Rough figures, taken from calculations and perturbed at random.

Q: What is the approximate HSE06 binding energy of the complex (energy released on pairing) for neutral pair from neutral constituents for the complex formed by a N atom occupying an O lattice site and a Hf atom occupying a Ga lattice site in monoclinic gallium oxide? A: 2.23 eV.
The approximate r2SCAN+rVV10 interface separation energy for TiAlN₂(001) (P4/mmm) [rock salt (100)]/InS(100) (Pnnm) (remark: this method failed a lab check: work of separation) is about 1.24 J m-2.
If you need the energy of segregation from the silicon interior to the interface for a substitutional Sb impurity (Ge or Si site) at the Ge-on-Si(110) interface (0.8×10¹⁴ per cm²), approximate r2SCAN gives 0.02 eV.
Modelling As on N's site next to a vacancy of Ga in wurtzite GaN (P63mc) (remark: As_N–v_Ga can rearrange into a lower defect) with approximate r2SCAN, one finds that the lowest obtained energy ΔE_min at 3.73 Å defect spacing and charge -3, measured from the closest-pair configuration is 1.85 eV.
The approximate r2SCAN+rVV10 with HSE06 band edges prediction for the conduction band offset (PtO₂ relative to CuCl) of PtO₂(110) (Pnnm) grown on CuCl(110) (F4̄3m) is about -0.6 eV.
Approximate HSE06 predicts the binding energy of the complex (energy released on pairing) for neutral pair from neutral constituents for the complex formed by Zn at a substitutional site and Zn at a substitutional site in silicon (Si) to be 1.63 eV.
With approximate HSE06 + SOC, the valence band offset (In₀.₁₂₅Al₀.₃₇₅Ga₀.₅N relative to GaN) for In0.125Al0.375Ga0.5N/GaN on GaN(0001) (remark: this method failed a lab check: barrier for holes) is about 0.07 eV.
If approximate PBE0 is used for the complex formed by a H interstitial defect and a Be-site vacancy in wurtzite beryllium oxide (P6₃mc, no. 186), the resulting (0/-) defect level above the top of the valence band is 1.7 eV.
The approximate HSE06 prediction for the binding energy of the complex (energy released on pairing) for neutral pair from neutral constituents of the complex formed by a La atom occupying a Zr lattice site and a Ge atom occupying a Zr lattice site in monoclinic zirconia (P2₁/c, no. 14) is about 0.64 eV.
Within the approximate r2SCAN approximation, the segregation energy at the most favourable site for the Bi impurity in Al at T = 700 K takes the value about -1.36 eV.
